# Estimates from a network trained on simulations for known or invented materials (not simulated directly)

ML-DFT (r2SCAN) run on AlCu4 (I4/m, No. 87) finished: bulk modulus = 154 GPa
ML-DFT (r2SCAN) run on In2STe (P3m1, No. 156) finished: bulk modulus = 17.9 GPa